Calculated results with some random noise added

Compound; Case; Method; -1/-2 thermodynamic level (from VBM) [eV]
β-Ga2O3; nearest-neighbour configuration of substitutional N on the O site and the Mg_Ga substitutional defect; approximate HSE06; 2.32